Machine-learning estimates, not calculations

| Formula | Symmetry | Case | Functional | Result |
|---|---|---|---|---|
| anatase (TiO2) | - | V_Ti–Cl_i | surrogate HSE06 | association energy (V_Ti^0 + Cl_i^+ → (V_Ti–Cl_i)^+, positive = bound) 1.37 eV |
| alpha-Al2O3 | R-3c | C on Al's site next to interstitial Cl | estimated HSE06 | association energy (neutral defects, positive = bound) 3.79 eV |